Estimates, from a fitted model

Columns: ML-estimated stiffness coefficient C11 [GPa]; ML-estimated total thermal conductivity [W m⁻¹ K⁻¹]; ML-estimated formation enthalpy [eV/atom]; ML-estimated melting point T_m [kelvin]
PdNiCr: 250 32.9 -0.04 1554
Fe₀.₅₅Co₀.₄₅: 260 126 -0.12 1714
Cs₂SbBr₅: 22 0.315 -1.4 894
Al2Ga3Sb5: 90 13.7 -0.25 1006
ZnIF: 49 1.63 -1.6 805
Ag₀.₉₄Au₀.₀₆: 130 317 0.00 1179
Zr₂Dy₂O₇: 310 1.94 -3.8 2547
Se₀.₃S₀.₇: 15 1.85 0.00 392